Estimated by a model fitted to DFT

Crystal; Symmetry; Case; Method; Remark; Result
cubic BN; -; Sc_B substitutional defect next to one Hf atom in place of a host B atom; estimated HSE06; shallow levels aren't counted; +1/0 ionization level above the VBM 4.6 eV
alpha-Al2O3; -; single Na interstitial paired with one B atom in place of a host Al atom at nearest-neighbour distance; ML-HSE06; -; binding energy evaluated at mid-gap 0.56 eV
monoclinic HfO2; P21/c; substitutional B on the Hf sublattice beside B at a Hf site; ML-predicted HSE06; -; reaction energy gain for B_Hf(0) + B_Hf(+1) → B_Hf–B_Hf(+1) 1.88 eV
α-quartz SiO2; -; single Fe atom replacing Si as a nearest neighbour of As occupying one Si site; ML-HSE06; -; binding energy at E_F = the conduction band's bottom -0.56 eV
rutile GeO2; P42/mnm; interstitial Li next to interstitial vanadium (V, which isn't a vacancy); ML-predicted DFT-HSE06; shallow levels aren't counted; transition level above valence band (+4/+3) 1.59 eV
monoclinic ZrO2; -; Li replacing a Zr atom paired with substitutional Sn on the Zr sublattice; estimated HSE06; -; binding energy (positive if they attract) (Li_Zr(+1) + Sn_Zr(0) → Li_Zr–Sn_Zr(+1)) 0.32 eV
3C-SiC; -; complex of hydrogen at an interstitial site and vanadium at an interstitial site; ML-predicted HSE; -; binding energy for neutral pair from neutral constituents (energy released on pairing) 2.33 eV
zinc-blende InP; -; nearest-neighbor pair of an extra, interstitial Mn atom and substitutional Si on the In sublattice; ML-estimated HSE06; shallow levels aren't counted; transition level below conduction band (+1/0) 0.01 eV
diamond cubic Si; -; interstitial Cr atom adjacent to C at an interstitial site; ML-predicted HSE06; -; pair binding energy at total charge 0 2.08 eV
HfZrO4; Pc; Cd on Zr's site next to Ti on Zr's site, an ordered alloy; ML-HSE06; shallow levels aren't counted; (-1/-2) level measured from the valence band maximum 1.19 eV
HfSiO4; I41/amd; C on O's site next to Ti on Hf's site; ML-HSE06; shallow levels aren't counted; ε(0/-1) measured down from the conduction band edge 3.68 eV
rock-salt MgO; -; Ga_Mg-Sr_Mg pair; ML-estimated HSE06; -; binding energy (positive if they attract) (Ga_Mg(-1) + Sr_Mg(0) → Ga_Mg–Sr_Mg(-1)) 0.21 eV
wurtzite AlN; -; As_N substitutional defect and the Sr_Al substitutional defect side by side; ML-HSE06; -; complex binding energy, As_N(0) + Sr_Al(-1) → As_N–Sr_Al(-1) -0.14 eV